Rough figures, taken from calculations and perturbed at random

With approximate HSE06, we obtain for a H atom at an interstitial site paired with an O_i interstitial in beta-Si3N4 (P63/m) (remark: the host may rearrange around O_i(-2)) a pair binding energy at total charge -3 of -0.52 eV. Calculations on a vacancy left by a missing O atom with the V_O defect as its nearest neighbour in baddeleyite-type HfO2 with approximate HSE06 yield a binding energy (positive if they attract) (v_O(-1) + v_O(-1) → v_O–v_O(-2)) of 0.78 eV. Calculations on the H interstitial as a nearest neighbour of an empty N lattice site in Si2N2O (Cmc21) with approximate HSE06 (remark: v_N–H_i can rearrange into a lower defect; v_N can rearrange into a lower defect) yield a pair binding energy at total charge -2 of 0.49 eV. Calculations on the Ga monovacancy adjacent to Zn occupying one Ga site in β-Ga2O3 with approximate HSE06 (remark: Zn_Ga–v_Ga can rearrange into a lower defect; v_Ga can rearrange into a lower defect) yield a E_B (neutral) of 1.46 eV. Calculations on O at an interstitial site and O at a site normally held by C on neighbouring sites in 4H-SiC with approximate HSE06 yield a neutral binding energy of 4.91 eV. With approximate HSE06, we obtain for magnesium replacing a scandium atom beside substitutional magnesium on the scandium sublattice in cubic Sc2O3 (Ia-3) a neutral complex dissociation energy of 1.15 eV. With approximate HSE06, we obtain for interstitial Fe in the first coordination shell of substitutional Zn on the Si site in c-Si a neutral binding energy of 1.58 eV. With approximate HSE06, we obtain for gallium substituting for indium paired with zirconium substituting for indium in bixbyite In2O3 a fixed-charge binding energy (q = +1) of -0.26 eV. Calculations on a nearest-neighbor pair of an O vacancy and a Nb atom occupying a Zr site in monoclinic ZrO2 (P21/c) with approximate HSE06 yield a complex binding energy for total charge -2 of 0.43 eV. Calculations on Nb on Ti's site next to a vacancy of Ti in anatase TiO2 (I41/amd) with approximate HSE06 (remark: the host may rearrange around Nb_Ti–v_Ti(+2); the host may rearrange around v_Ti(0)) yield a binding energy for Nb_Ti(+1) + v_Ti(0) + h⁺ → Nb_Ti–v_Ti(+2) of 0.63 eV. Calculations on substitutional Hf on the Al site and substitutional Mg on the Al site side by side in rhombohedral LaAlO3 with approximate HSE06 yield a binding energy, neutral complex from neutral partners of 4.84 eV. With approximate HSE06, we obtain for Mn at a site normally held by Ga adjacent to the P_N substitutional defect in hexagonal GaN a binding energy (positive if they attract) (Mn_Ga(-1) + P_N(0) → Mn_Ga–P_N(-1)) of 0.31 eV. With approximate HSE06, we obtain for a missing Mg atom beside a vacancy on the Mg site in rock-salt MgO (remark: v_Mg–v_Mg(0) can rearrange into a lower defect; the host may rearrange around v_Mg–v_Mg(0)) a binding energy (attraction positive) for v_Mg(0) + v_Mg(0) → v_Mg–v_Mg(0) of 1.49 eV. Calculations on one W atom in place of a host Hf atom in the first coordination shell of the Sr_Hf substitutional defect in HfZrO4 (Pc) (an ordered alloy) with approximate HSE06 yield a binding energy with the Fermi level at mid-gap of 0.66 eV. Calculations on the 1NN complex of substitutional Sb on the Sn site with Ta substituting for Sn in rutile SnO2 (P42/mnm) with approximate HSE06 yield a pair binding energy at total charge +2 of -0.28 eV. With approximate HSE06, we obtain for the nearest-neighbour pair of a vacant B site and C on the N sublattice in BN (F-43m) (remark: C_N–v_B(+1) can rearrange into a lower defect; C_N–v_B can rearrange into a lower defect) a binding energy evaluated at the valence band's top of 1.44 eV. Calculations on the nearest-neighbour configuration of a single H interstitial and a single H interstitial in hafnon, HfSiO4 with approximate HSE06 yield a binding energy for all-neutral constituents of 4.18 eV. With approximate HSE06, we obtain for beryllium at a gallium site next to carbon on the arsenic site in zinc-blende GaAs a binding energy of the neutral pair of -0.12 eV. Calculations on Ga substituting for Zn and a single O vacancy on neighbouring sites in wurtzite ZnO (P63mc) with approximate HSE06 yield a binding energy (attraction positive) for Ga_Zn(+1) + v_O(0) → Ga_Zn–v_O(+1) of -0.43 eV. With approximate HSE06, we obtain for substitutional F on the O sublattice next to N on the O site in rutile GeO2 (remark: F_O–N_O(+6) may not be converged; the host may rearrange around F_O–N_O(+6); N_O(+5) can rearrange into a lower defect; N_O(+5) may not be converged; the host may rearrange around N_O(+5)) a Fermi-level-dependent binding energy at the valence band's top of -1.44 eV. Calculations on substitutional germanium on the carbon sublattice beside aluminum substituting for carbon in diamond (C) with approximate HSE06 yield a binding energy (positive if they attract) (Fermi level at the valence band's top) of 1.6 eV. Calculations on N on P's site next to a vacancy of P in 3C-GaP with approximate HSE06 (remark: N_P–v_P can rearrange into a lower defect; v_P can rearrange into a lower defect) yield an energy released by the reaction N_P(0) + v_P(-1) → N_P–v_P(-1) of -0.15 eV. With approximate HSE06, we obtain for Sn on the In site beside Sn at an In site in crystalline InGaZnO4, with Ga and Zn ordered in rows a neutral binding energy of -0.09 eV. With approximate HSE06, we obtain for C in place of one Ge atom paired with substitutional Sn on the Ge sublattice in diamond-cubic Ge a binding energy of the complex formed via C_Ge(0) + Sn_Ge(0) → C_Ge–Sn_Ge(0) of 0.29 eV. Calculations on a nearest-neighbor pair of an O atom at an interstitial site and interstitial F in SiGe, ordered as zinc blende (the real alloy is random) with approximate HSE06 (remark: F_i can rearrange into a lower defect) yield an energy gain upon F_i(-1) + O_i(0) → F_i–O_i(-1) of 0.29 eV. Calculations on a complex of C occupying one O site and the K interstitial at nearest-neighbour separation in α-quartz SiO2 with approximate HSE06 (remark: C_O–K_i(+3) may not be converged; the host may rearrange around C_O–K_i(+3)) yield an equilibrium binding energy at the valence band's top of -1.41 eV.